Q: What does ML-HSE06 hybrid DFT give for monoclinic C13H14O2 (P21, No. 4)?
A: The predicted band gap is 4.31 eV.

Task: estimate the ML model of an optimally tuned hybrid with spin-orbit coupling result for triclinic ZnHPO4·H2O (P-1, No. 2).
Answer: predicted band gap 8.75 eV

Task: estimate the ML-DD-r²SCANH with spin-orbit coupling result for tetragonal YSc3Tl4B8O24 (I41/a, No. 88).
Answer: predicted band gap 4.07 eV

Task: estimate the ML-HSE06 hybrid DFT result for orthorhombic KMg2GaBiH5 (Fmm2, No. 42).
Answer: predicted band gap 1.86 eV

Q: What does ML-HSE06 hybrid DFT give for orthorhombic La-Pt-Sn compound La3Pt4Sn4 (Immm, No. 71)?
A: The predicted band gap is 0.00 eV.

Q: What does ML-HSE06 hybrid DFT give for triclinic Cs2HgGeSe4 (P1, No. 1)?
A: The predicted band gap is 2.65 eV.

Task: estimate the ML-HSE06 hybrid DFT result for tetragonal lanthanum scandium silicide LaScSi (P4/nmm, No. 129).
Answer: predicted band gap 0.00 eV

Q: What does ML-GW (G0W0@r²SCAN) give for tetragonal La2Tl2P12W4O41 (P-4m2, No. 115)?
A: The predicted band gap is 2.94 eV.

Q: What does ML-HSE06 hybrid DFT give for triclinic Ti8Ge15MoO48 (P1, No. 1)?
A: The predicted band gap is 2.30 eV.

Task: estimate the ML-G0W0 with spin-orbit coupling result for LiCd2InSe4 (Cm).
Answer: predicted band gap 1.82 eV

Q: What does ML-HSE06 hybrid DFT give for hexagonal indium gallium nitride InGa2N3 (P63mc, No. 186)?
A: The predicted band gap is 1.69 eV.

Task: estimate the ML-DD-r²SCANH with spin-orbit coupling result for CaLu2ZrS6 (C2/m).
Answer: predicted band gap 2.99 eV